Estimates, from a fitted model

# ML-estimated volume per atom [Å³]; ML-estimated temperature of fusion [K]; ML-estimated Debye θ [K]; ML-estimated nanoindentation hardness [gigapascals]; ML-estimated highest phonon frequency [cm⁻¹]
MgZn₂As₂: 19.48 1400 298 2.36 250
RbPIr₂O₁₁: 15.60 750 246 4.41 1100
PdTb₄O₇: 13.47 2300 394 10.1 640
Ni₃Y₂Si₄: 15.25 1800 466 8.7 400
LuO3Pt: 11.85 1900 336 10.5 660
ZnTl₂Y₂Dy₂Te₈: 32.4 1400 166 1.79 180
Zn₄As₃: 20.3 1200 274 2.97 260
NaH₅N₂O₂ [Pbca]: 9.16 380 367 0.67 3200
ZnTe₂ [I4/mcm]: 27.5 980 211 1.97 200
BaEu₆Si₃Bi₆H₂O₂₆: 13.96 1400 324 6.4 1200
SnAl₂GeS₆: 23.1 1100 264 2.33 510
Mg₂Fe₄K₃F₁₈: 13.74 1100 411 2.88 610
Co₃Fe₂HO₈: 9.35 1500 541 10.5 1200
Zn₅Yb: 17.68 1000 302 3.37 230
Eu6Mn3Si7Te18O5: 28.7 1100 172 2.11 650
GaS2: 22.4 1100 266 2.84 450
Cu₄Mg₁₃Pr₃: 22.0 870 300 2.90 280
MgB₁.₄₉C₀.₅₁: 9.55 2100 1007 16.2 990
SrCa₀.₉₂Eu₀.₀₈Sn: 35.2 1500 227 1.78 190
GdHSe: 17.44 1800 309 4.06 810
Ag₄Cr₂TaSbO₁₀: 12.21 1500 346 5.9 800
CdS2C2Br2H8N4 [P21/c]: 14.32 520 203 0.83 3400
B₅P₆: 12.10 2000 902 25.2 810
KSiAsO5: 13.22 1300 489 5.7 1100